Approximate values from a learned model for real and hypothetical materials:

Sr₂Ti₂V₅N₅O₁₈ (space group Cmmm); ML-r²SCAN+U; shear modulus 46.1 GPa
interface of Al₀.₁₂₅Ga₀.₈₇₅As₀.₈₁₂₅P₀.₁₈₇₅ with GaAsP (18.75% P) grown on In₀.₂₅Ga₀.₇₅P(001); ML-HSE06+SOC (remark: this method failed a lab check); hole barrier from the first layer into the second -0.07 eV
Sr5Hf4Mg9O22 (space group Cmmm); ML-HSE; predicted band gap 5.41 eV
solid solution of carbon in palladium at a temperature of 550 K; ML-r²SCAN; free energy of segregation to grain boundaries -0.26 eV
FeAlBO₄ (space group Pnma); ML-PBEsol+U; static dielectric constant 9.8
TiVSnC (space group P6₃mc); ML-r²SCAN+rVV10; formation energy -0.63 eV per atom
Ca₅Si₃/CdS(101̄0) interface; ML-r²SCAN with HSE06 band edges (remark: this method failed a lab check); electron barrier -0.11 eV
IrAu in contact with amorphous Al₂O₃; ML-r²SCAN (remark: a learned potential made the glass; this method failed a lab check); effective work function 4.97 eV
Zr₅Cd₃Si₄Te₈ (space group Pmn2₁); ML-r²SCAN; mean linear thermal expansion at 300 K 10.8 ppm/K
Ga₈Bi₃Sb₅ (space group Pm); ML-r²SCAN+rVV10; formation energy -0.09 eV per atom
Mn₂Ni₃Pd₂ (space group Cmmm); ML-r²SCAN; predicted band gap 0.00 eV
CaMn₂(PO₄)₂ (space group P1̄); ML-r²SCAN+U and HSE06; electronic permittivity 2.78